Estimates for ideal, clean interfaces

Formula & Theory & Remark & Result \\
\hline
Nb₂C(01−11)–Pt(111) interface & ML-estimated r2SCAN+rVV10 & this method has passed no lab check, and failed one on pairs that react & interface separation energy 4.58 J/m^2 \\
I4/mmm In(001) on P213 RuGe(100) & ML-estimated r2SCAN+rVV10 & this method failed a lab check: work of separation & work of separation per unit area 2.14 J/m^2 \\
I4/mcm CuAl2(101) on P63/mmc RhTe(10-10) & ML-estimated r2SCAN+rVV10 & - & work of separation per unit area 1.85 J/m^2 \\
Ti-ended Ti₃SiC₂(0001)–Ga(010) interface & ML-estimated r2SCAN+rVV10 & this method has passed no lab check, and failed one on pairs that react & interface separation energy 3.68 J/m^2 \\